Machine-learning estimates for possibly hypothetical materials (not first-principles results)

IrSi2 (111) surface in Cmce | ML-r²SCAN | WF 4.90 eV
Hf2Ag3 (150) surface in Cmcm | ML-r²SCAN | WF 4.06 eV
YZr6InPt3 in C2/m, (001) surface | ML-r²SCAN | E_surf 1.52 J m-2
K2Sc2CeS6 in Cccm | ML-r2SCAN+rVV10 | hole effective mass 1.25 mₑ